Neural-network predictions for possibly hypothetical materials (not calculations):

ML-HSE06 gives magnesium metavanadate (space group C2/m) an estimated bandgap energy of 4.2 eV.
ML-GW (G0W0 from r2SCAN) gives MgCdSn2P4 (space group I-4) an estimated bandgap energy of 1.8 eV.
ML-HSE06 predicts that SrBe4O5 (space group I212121) has an estimated bandgap energy of 6.2 eV.
ML-HSE06 predicts that LiH2Cl3 (space group P2_1/m) has an estimated bandgap energy of 7.0 eV.
an ML model of an optimally tuned hybrid with spin-orbit coupling predicts that Ba3B4O9 (space group Pmn21) has an estimated bandgap energy of 7.8 eV.
ML-HSE06 predicts that SnSiO2F4 (space group P-6) has an estimated bandgap energy of 5.3 eV.
ML-HSE06 predicts that Nb6Ge2O11 (space group C2/m) has an estimated bandgap energy of 0.1 eV.
ML-HSE06 gives RbNa2VO4 (space group P-3m1) an estimated bandgap energy of 5.4 eV.
ML-HSE06 gives RbLa3Hf4Sb2Te2O24 (space group P-3) an estimated bandgap energy of 5.0 eV.
ML-HSE06 predicts that LuPa2BiSO8 (space group C2/c) has an estimated bandgap energy of 2.6 eV.
ML-HSE06 gives Ba12SrCa3Ru8O36 (space group P-3m1) an estimated bandgap energy of 2.3 eV.
ML-GW (G0W0 from HSE06) gives BaCu2SnSe4 (space group Ama2) an estimated bandgap energy of 1.6 eV.
ML-HSE06 gives Ba2AlV2F11 (space group Pmn2_1) an estimated bandgap energy of 3.8 eV.
ML-DD-r2SCANH with spin-orbit coupling gives MgB2C3 (space group C2/c) an estimated bandgap energy of 1.7 eV.
ML-HSEsol gives RbYHgSe3 (space group Cmcm) an estimated bandgap energy of 2.2 eV.
ML-HSE06 gives Cr3PtW3O16 (space group Cm) an estimated bandgap energy of 1.3 eV.